Ge41S46Se13 glass by ML-r2SCAN (remark: a learned potential made the glass) -> static dielectric constant 12
28.1Al2O3–51.9SiO2–20Y2O3 glass (mol%) by ML-r2SCAN (remark: a learned potential made the glass) -> static dielectric constant 9
95.3HfO2–4.7Y2O3 glass (mol%) by ML-r2SCAN (remark: a learned potential made the glass) -> static dielectric constant 19
33.8Al2O3–49.6SiO2–16.5Y2O3 glass (mol%) by ML-r2SCAN (remark: a learned potential made the glass) -> static dielectric constant 9
amorphous Hf91Co9 oxide by ML-r2SCAN (remark: a learned potential made the glass) -> static dielectric constant 19
As18W10Se41Te31 glass by ML-r2SCAN (remark: a learned potential made the glass) -> static dielectric constant 17
Hf68H32 glass (ρ = 2.182 g/cm³) by ML-r2SCAN (remark: a learned potential made the glass) -> static dielectric constant 16
Ge24Te22Se54 glass by ML-r2SCAN (remark: a learned potential made the glass) -> static dielectric constant 11